formula  space group  functional  hydrostatic bulk modulus [GPa]
MgHgSn2As4  I-4  ML-r²SCAN+rVV10  57
CoH7C3SN  P-1  ML-r²SCAN+rVV10  13
Ti2Ag3CoCa3  P-62m  ML-DFT (r2SCAN)  56
Cu2GaSc8  R-3  ML-DFT (r2SCAN)  69
Cs3Se2H  P21/c  ML-r²SCAN+rVV10  13
MgZnZrAl  P4mm  ML-DFT (r2SCAN)  85
Ir4NiLa2Si3  P-4m2  ML-DFT (r2SCAN)  177
PtFe4Ge2  R-3m  ML-DFT (r2SCAN)  153
AuLa2O4  Cmce  ML-DFT (r2SCAN)  113
Ti3ZrRa4O12  I4mm  ML-DFT (r2SCAN)  125
Zr5InBi3  P63/mcm  ML-DFT (r2SCAN)  105
HoKTe2  R-3m  ML-r²SCAN+rVV10  33